HfO(SeO3) (C2/m) by ML-r²SCAN+rVV10 → formation energy -2.3 eV per atom
Ca3Rh2Pt4 (No. 14) by ML-r2SCAN → formation energy -0.8 eV per atom
SnHgB4C16N16 (P-3m1) by ML-HSE06+D3 → formation energy 0.3 eV per atom
ScIn9Co12Pd2 (No. 71) by ML-r2SCAN → formation energy 0.0 eV per atom
CaZnSiC2 (No. 62) by ML-r2SCAN → formation energy -0.2 eV per atom
ThCr4Se7 (No. 12) by ML-r²SCAN+rVV10 → formation energy -1.1 eV per atom
Zr3Mn3VGe3 (No. 12) by ML-r2SCAN → formation energy -0.6 eV per atom
AgSbSe2 (No. 141) by ML-r2SCAN → formation energy -0.2 eV per atom
Be4ZrN4 (P-1) by ML-r²SCAN+rVV10 → formation energy -1.3 eV per atom
Rh5IrB4 (C2/m) by ML-r²SCAN+D4 → formation energy -0.3 eV per atom
Ca3Ga8Al3 (No. 71) by ML-r2SCAN → formation energy -0.4 eV per atom
Ta2Te3As (No. 38) by ML-r2SCAN → formation energy -0.4 eV per atom
Fr2AgInCl6 (Fm-3m) by ML-r²SCAN+rVV10 → formation energy -1.7 eV per atom
La6FeRhC4N4 (No. 12) by ML-r2SCAN → formation energy -0.9 eV per atom
Na4Be8Si3O16 (P-3m1) by ML-HSE06 → formation energy -2.7 eV per atom
RbCa6InSb4 (P212121) by ML-r²SCAN+rVV10 → formation energy -1.0 eV per atom